Estimated by a model fitted to DFT

a film of fluorite-type HgF$_2$ (110) on cubic LiBr (100) was studied in ML-predicted r²SCAN+rVV10, where its work of separation per unit area equals 0.94 J/m^2. a film of monoclinic TiS$_3$ (001) on cubic KBr (100) was studied in ML-predicted r²SCAN+rVV10, where its work of separation per unit area equals 0.25 J/m^2. Within ML-predicted r²SCAN+rVV10, Ibam V6Si5(110) on R-3m PtCoO2(11-20) is found to have a work of separation per unit area of 3.3 J/m^2. a film of trigonal Ta$_2$C (0001) on MAX-phase Ti$_2$AlN (0001) was studied in ML-predicted r²SCAN+rVV10, where its work of separation per unit area equals 6.14 J/m^2. Within ML-predicted r²SCAN+rVV10, Aea2 Si2CN4(100) on Fd-3m ZnAl2S4(100) is found to have a work of separation per unit area of 1.05 J/m^2. a film of hexagonal Zr$_3$Al$_3$C$_5$ (0001) on bcc Na (110) was studied in ML-predicted r²SCAN+rVV10, where its work of separation per unit area equals 1.43 J/m^2. Within ML-predicted r²SCAN+rVV10, a film of orthorhombic Ba$_3$P$_4$ (010) on rhombohedral RbLaSe$_2$ (0001) is found to have a work of separation per unit area of 0.59 J/m^2. a film of D022 NbGa$_3$ (112) on tetragonal ZrO$_2$ (100) was studied in ML-predicted r²SCAN+rVV10 (remark: this method failed a lab check: work of separation), where its work of separation per unit area equals 1.27 J/m^2. CoAl (110)/ScN (001) was studied in ML-predicted r²SCAN+rVV10 (remark: this method failed its lab check), where its interface separation energy equals 1.66 J/m^2. Within ML-predicted r²SCAN+rVV10, a film of hexagonal WC (11-20) on trigonal Mg$_4$Ta$_2$O$_9$ (0001) (remark: this method failed a lab check: work of separation) is found to have a work of separation per unit area of 1.51 J/m^2. Within ML-predicted r²SCAN+rVV10, a film of cubic CoGa (110) on rock-salt ThP (100) is found to have a work of separation per unit area of 2.18 J/m^2. a film of monoclinic NbTe$_2$ (10-1) on orthorhombic BaSiO$_3$ (001) was studied in ML-predicted r²SCAN+rVV10 (remark: this method failed a lab check: work of separation), where its work of separation per unit area equals 0.3 J/m^2.